Zr5ScAu4N4 [P3m1, No. 156], (01-11) slab
functional: ML-r2SCAN
surface energy γ: 1.4 J/m²

Rb2Zn3SnAs4 [C222, No. 21]
functional: ML-HSE06
estimated band gap: 0.5 eV

β-Al1.25In0.25Ga0.5O3/β-Al1.5In0.25Ga0.25O3 heterojunction grown on β-Al0.5In0.25Ga1.25O3(−201)
functional: an ML model of a dielectric-dependent hybrid+SOC
remark: this method failed a lab check
conduction band offset Ec(second layer) − Ec(first layer): 0.2 eV

amorphous AlInO3 on Ge
functional: ML-r²SCAN with hybrid band edges
remark: a learned potential made the glass; this method failed a lab check
conduction band offset (CBO, the insulator relative to the semiconductor): 0.4 eV

CaMgF4 [I41/a, No. 88], (112) slab, from the bulk band edges
functional: ML-HSE06
E_vac − E_VBM: 10.5 eV

Ca8SrB6N12 [Cmc21]
functional: ML-HSE06
high-frequency dielectric constant: 3.8

BaInReO6 [P-6c2, No. 188]
functional: ML-r2SCAN
isotopically pure average lattice thermal conductivity at 300 K (r2SCAN, BTE): 2.8 W m-1 K-1

Sn3GaGe2 [P6/mmm]
functional: ML-r2SCAN
G: 27 GPa

RaBaPt [R-3m]
functional: ML-PBEsol
ρ(300 K): 27 uOhm cm

monoclinic HfSe3(10-1) on a TiO2(101) (P42/mnm) substrate
functional: ML-r²SCAN+rVV10 with HSE06 band edges
valence band offset Ev(film) − Ev(substrate): 2.6 eV

ScPd2AgAl2 [P-3m1, No. 164]
functional: ML-r2SCAN
bare plasma frequency ωpl: 5.7 eV

Gd7CoI12 [P1, No. 1]
functional: ML-r²SCAN+rVV10
ΔHf: -1.4 eV per atom

KCu3Sb2 [C2/m]
functional: ML-r2SCAN
ΔHf: -0.2 eV per atom

monolayer MoSSe (Se side down) supported on In(001)
functional: ML-r²SCAN+rVV10 with HSE06 band edges
remark: this method failed a lab check
Schottky barrier height for electrons: 0.7 eV

NbCu6Se5 [Pm-3m, No. 221]
functional: ML-HSE06 with spin-orbit coupling
estimated band gap: 0.0 eV

In0.8125Ga0.1875As0.6875Sb0.3125/In0.6875Al0.3125As0.75Sb0.25 heterojunction grown on GaAs0.25Sb0.75(001)
functional: ML-HSE06+SOC
remark: this method failed a lab check
valence band offset Ev(first layer) − Ev(second layer): 0.2 eV